Approximate values from a learned model for real and hypothetical materials (not simulated directly)

Cr12B7 (P31m, #157) | ML-DFT (r2SCAN) | volume 9.09 Å3/atom